Estimates, from a fitted model

ML-estimated enthalpy of formation [eV/atom]
TbH3 is -0.63
Cl1 Li1 O3 is -0.78
Al₄Si₃ (aluminum silicide) is -0.04
Cr₂O₂ (chromium oxide) is -1.9
intermetallic Rh₅₁W₁₄ is -0.21
Ca2MoO5 is -2.8
Ni1 S4 Se1 is -0.21
La3S8 is -1.7
intermetallic Al₄Pd₉ is -0.8
Au1 Br1 S1 (No. 62) is -0.10
F6 Te1 is -2.1
Br1 K1 O2 is -0.8
Ca2La4Ga2Se2O17 is -2.7
NbI₄.₈Br₀.₂ is -0.48
O1 S1 Si1 is -2.0
K4 Mo2 Pr1 Rb1 Se10 is -1.1
Be1 Br1 H1 O1 is -1.8
Cl1 Dy21 Rb6 S34 is -2.3
Cr₇Se₁₂ (chromium selenide) is -0.68
H12 N2 O19 P4 Sm4 is -2.2
NbCl₃ (niobium chloride) is -1.5
Rb₂NaYCl₆ (rubidium sodium yttrium chloride) (No. 225) is -2.5
TlAg₃Se₂ (thallium silver selenide) is -0.20
Br1 Cl6 N1 is 0.05